{"formula": "Sr3Nb2As4", "sg": "Pnma", "xc": "ML-DFT (r2SCAN)", "modulus of rigidity (G) [GPa]": 28.7}
{"formula": "Mn12Ni15Sn8P20", "sg": "P-1", "xc": "ML-DFT (r2SCAN)", "modulus of rigidity (G) [GPa]": 59}